Surrogate-model predictions

hexagonal gallium nitride, defect pair of K at an interstitial site and Li at an interstitial site by surrogate HSE06 -> complex binding energy (E_F = E_v + E_g/2, > 0 is attractive) -0.28 eV
alpha-alumina, defect pair of a substitutional Be impurity at the Al site and a substitutional C impurity at the Al site by estimated HSE06 -> complex binding energy (Be_Al^• + C_Al^• ⇌ (Be_Al-C_Al)^••, > 0 is attractive) 1.14 eV
alpha-SnO (P4/nmm), Be on Sn's site next to Mg on Sn's site by ML-HSE06 -> complex binding energy (neutral pair from neutral constituents, > 0 is attractive) 0.28 eV
3C-silicon carbide, defect pair of a substitutional B impurity at the Si site and a substitutional Cl impurity at the Si site by surrogate HSE06 -> complex binding energy (neutral pair from neutral constituents, > 0 is attractive) 2.58 eV
β-Ga2O3 (C2/m), In on Ga's site next to O on Ga's site by ML-HSE06 -> complex binding energy (In_Ga^× + O_Ga^• ⇌ (In_Ga-O_Ga)^•, > 0 is attractive) 0.25 eV
diamond cubic silicon (Fd-3m), defect pair of H at an interstitial site and Li at an interstitial site by ML-predicted HSE06 -> complex binding energy (H_i^• + Li_i^• ⇌ (H_i-Li_i)^••, > 0 is attractive) -0.31 eV
m-hafnium oxide, defect pair of Cu at an interstitial site and N at an interstitial site by estimated HSE06 -> complex binding energy (Cu_i^•• + N_i^• ⇌ (Cu_i-N_i)^•••, > 0 is attractive) -0.03 eV
zincblende gallium arsenide, defect pair of a substitutional Hf impurity at the Ga site and Co at an interstitial site by ML-predicted HSE06 -> complex binding energy (Hf_Ga^• + Co_i^• ⇌ (Hf_Ga-Co_i)^••, > 0 is attractive) -0.25 eV
C (Fd-3m), interstitial C next to interstitial Mn by ML-predicted HSE06 -> complex binding energy (C_i^× + Mn_i^× ⇌ (C_i-Mn_i)^×, > 0 is attractive) 5.68 eV
h-boron nitride, defect pair of a substitutional Fe impurity at the B site and a substitutional Si impurity at the B site by estimated HSE06 -> complex binding energy (Fe_B^× + Si_B^• ⇌ (Fe_B-Si_B)^•, > 0 is attractive) 0.32 eV
zincblende zinc selenide (F-43m), defect pair of a substitutional Be impurity at the Zn site and a vacancy on the Zn sublattice by ML-predicted HSE06 -> complex binding energy (Be_Zn^× + V_Zn^• ⇌ (Be_Zn-V_Zn)^•, > 0 is attractive) 0.17 eV
molybdenite (molybdenum disulfide) (P6_3/mmc), defect pair of a substitutional C impurity at the Mo site and Cl at an interstitial site by estimated HSE06 -> complex binding energy (C_Mo′ + Cl_i^• ⇌ (C_Mo-Cl_i)^×, > 0 is attractive) 1.63 eV
tetragonal strontium titanate (I4/mcm), defect pair of a substitutional In impurity at the Sr site and Fe at an interstitial site by ML-predicted HSE06 -> complex binding energy (In_Sr^• + Fe_i^× ⇌ (In_Sr-Fe_i)^•, > 0 is attractive) 0.36 eV
alpha-quartz germanium dioxide, defect pair of a substitutional Cl impurity at the O site and a substitutional N impurity at the O site by surrogate HSE06 -> complex binding energy (Cl_O^• + N_O^• ⇌ (Cl_O-N_O)^••, > 0 is attractive) -0.41 eV
rutile (titanium dioxide), defect pair of a substitutional Ga impurity at the Ti site and Co at an interstitial site by ML-predicted HSE06 -> complex binding energy (Ga_Ti′ + Co_i^••• ⇌ (Ga_Ti-Co_i)^••, > 0 is attractive) 0.48 eV
α-quartz SiO2 (P3221), Ca on Si's site next to interstitial Na by surrogate HSE06 -> complex binding energy (Ca_Si^• + Na_i^• ⇌ (Ca_Si-Na_i)^••, > 0 is attractive) 0.18 eV